Surrogate-model predictions for possibly hypothetical materials:

Task: estimate the ML-r2SCAN result for Li2MnSnW2Cl8 in P-1.
Answer: electronic dielectric constant 4.0

Task: estimate the ML-HSE06 on a learned potential's paths result for vacancy-mediated oxygen self-diffusion in Y2Pd2O7 in Fd-3m (ion charge: -2, path: the easiest).
Answer: migration barrier 1.1 eV